ML estimates for real and hypothetical materials (not first-principles results):

crystal, symmetry, system, functional, remark, result
PbSi₃Tl₅, P3̄m1, -, ML-DFT (r2SCAN), -, plasma energy 3.74 eV
(110)-oriented BaNd₂O₅Pd surface, P4/mbm, from the bulk band edges, ML-DFT (r2SCAN), 4f levels left out, ionization potential (IP) 3.21 eV